Estimates, from a fitted model

# ML-estimated Debye temperature [K]; ML-estimated coefficient of linear thermal expansion [×10⁻⁶ K⁻¹]; ML-estimated heat conductivity [W m⁻¹ K⁻¹]; ML-estimated formation energy [eV/atom]; ML-estimated average volume per atom [Å^3]
La0.3Nd0.7B6: 716, 5.9, 75, -0.50, 10.12
As9Ba5Ca3Cr3Ni3: 240, 15.6, 5.4, -0.9, 24.0
InPd2: 236, 14.9, 38.6, -0.58, 16.10
BaPb2Ru2: 163, 13.5, 3.58, -0.11, 25.0
ErSc (Im-3m): 223, 11.1, 12.3, -0.08, 27.6
InNbRuTi: 337, 9.9, 11.3, -0.36, 16.79
Nb0.04Ta0.96: 255, 6.7, 53, -0.03, 18.02
Nb0.9Ti0.1FeSb: 382, 8.5, 9.6, -0.34, 17.30
Ag0.4Ar0.6 (Fm-3m, no. 225): 154, 30.7, 2.04, 0.01, 26.1
Ti1.36Ni2Sn1.64: 350, 12.0, 3.32, -0.47, 16.00
MnSb2: 246, 17.1, 9.4, -0.13, 22.7
Nb0.2Mo0.8B2: 752, 6.6, 46.8, -0.47, 8.70
CaFe4P12: 685, 9.0, 9.2, -0.53, 13.93
Co2Fe: 442, 9.2, 119, -0.06, 11.61
Lu0.87Sc0.13MnSi: 349, 12.1, 3.24, -0.63, 17.46
IrPd3: 311, 10.3, 71, 0.08, 14.46
AgIr2S13SrTb5: 271, 10.9, 1.12, -1.6, 20.5
CoGe3Mn: 376, 14.9, 10.2, -0.16, 14.70
As2Ge2S5: 207, 18.8, 2.06, -0.29, 24.3
W3Al: 431, 6.0, 33.4, -0.09, 15.33
Mg8Ni4Y: 375, 17.1, 23.1, -0.20, 18.52
SrSnS3: 286, 14.5, 1.02, -1.3, 23.0
TbZn7Ag2: 299, 18.6, 31.9, -0.25, 16.79
HoO2Pd: 326, 7.9, 51, -2.6, 13.86
As2Ca2MnO2Zn2: 275, 15.8, 2.28, -1.6, 16.36
OsPtSc: 290, 8.7, 10.2, -0.65, 16.42
CrAs0.05P0.95: 561, 12.9, 7.0, -0.61, 12.77
GdIO: 199, 16.5, 2.73, -3.0, 24.6
OTi4Zn2 (Fd-3m, no. 227): 428, 11.3, 4.99, -1.0, 14.08
AgSi3Sr: 394, 13.7, 30.9, -0.26, 19.94
LaRhSi: 210, 8.4, 9.0, -1.0, 21.4
C2HoV3 (P6/mmm): 503, 7.8, 22.8, -0.56, 12.80